Estimates for ideal, clean interfaces

Q: What does ML-estimated r2SCAN+rVV10 give for an YCo5 (10-10) [P6/mmm]/Pt2Ge3 (100) [Pnma] junction?
A: The work of separation per unit area is 3.72 J m⁻².

Task: estimate the ML-estimated r2SCAN+rVV10 result for a NdCd (110) [Pm-3m]/VB2 (10-12) [P6/mmm] junction.
Answer: work of separation per unit area 2.96 J m⁻²